crystal, symmetry, case, theory, remark, result
Cd₃SeS₂, "Fdd2, no. 43", Sn atom occupying a Cd lattice site, ML-HSE06, further charges may be stable, transition level above valence band (+1/0) 1.6 eV
Sc, "P6₃/mmc, no. 194", dilute Co solute, ML-r2SCAN, -, heat of solution from its element 0.6 eV
"Pnma YAlO3(110) on R-3c Ga2O3(10-11), fit 3", -, -, ML-r2SCAN+rVV10 with HSE06 band edges, -, valence offset (film less substrate) 0.3 eV
PtBi/AlGaN₂(0001) metal-semiconductor junction, -, -, ML-r2SCAN, -, interface energy 1.5 J/m²
C₁₄H₁₂BCoN₁₁, "P2₁, no. 4", -, ML-r2SCAN+rVV10, -, estimated band gap 1.6 eV
Pd₆FeTm(103), "P4/mmm, no. 123", -, ML-r2SCAN, -, surface energy 1.7 J/m2
Sr₂Ba₃H₂Cr₄O₁₆(100), "P2₁/c, no. 14", from the bulk band edges, ML-r2SCAN+U, -, ionization energy 5.9 eV
ZnS0.0625Se0.875Te0.0625/GaAs on GaAs(001), -, -, ML-HSE06 with spin–orbit coupling, this method failed a lab check, electron barrier from the first layer into the second -0.1 eV
CrCo₂Mn₂Sb₂, "P31m, no. 157", -, ML-r2SCAN, -, estimated band gap 0.0 eV
Zn₃Hf₂Ca, "P4/mmm, no. 123", "Ca and Hf on each other's sites, charge: 0", ML-r2SCAN, -, energy to exchange two nearby atoms 1.0 eV
ZrSe₂(0001) [P3̄m1]/KMgF₃(100) [Pm3̄m], -, -, ML-r2SCAN+rVV10, this method failed a lab check, work of separation 0.3 J/m²
C(110) [Fd3̄m]/MgO₂H₂(0001) [P3̄m1], -, -, ML-r2SCAN+rVV10, this method failed a lab check, work of separation 0.3 J/m²
"silicon-nitrogen-hydrogen glass (34 at.% Si, 29 at.% N and 37 at.% H, 2.031 g/cm3)", -, -, ML-r2SCAN, a learned potential made the glass, static dielectric constant 5.7
WB₂/H-terminated diamond(110) metal-semiconductor junction, -, -, ML-r2SCAN with HSE06 band edges, this method failed a lab check, electron barrier 4.9 eV
double-layer ZrTaS₄, -, -, ML-r2SCAN+rVV10, this method failed a lab check, work of separation 0.32 J/m²
SrS(100) [Fm3̄m]/La₂SiO₅(010) [P2₁/c] stack, -, -, ML-r2SCAN+rVV10 with HSE06 band edges, -, valence offset (film less substrate) 1.7 eV
K3La2ScSe6, C2/m, -, ML-r2SCAN and r2SCAN+rVV10, -, electronic permittivity 5.2
Cmcm SrSn(010) on Pn-3m Cu2O(111), -, -, ML-r2SCAN+rVV10 with HSE06 band edges, this method failed a lab check, electron barrier 0.5 eV
Ce(001) on HfO2(001) (baddeleyite structure), -, -, ML-r2SCAN+rVV10, this method failed a lab check, work of separation 2.1 J/m²
monolayer WSi2N4 on Ti2CCl2, -, -, ML-r2SCAN+rVV10 with HSE06 band edges, this method failed a lab check, electron barrier 2.0 eV
Li₂₄H₂₄FeCl₆O₂Mo₂, "P1̄, no. 2", -, ML-r2SCAN+rVV10, -, estimated band gap 1.4 eV
Al₄Ga₃Zn(010), "Pmna, no. 53", -, ML-r2SCAN, -, surface energy 0.7 J/m2
RhRuCaC₂, "I4̄m2, no. 119", -, ML-r2SCAN, -, phonon-limited resistivity at 300 K 28 μΩ cm
NiBiAg₂S₄, "Pmn2₁, no. 31", -, ML-r2SCAN, -, energy of formation -0.2 eV/atom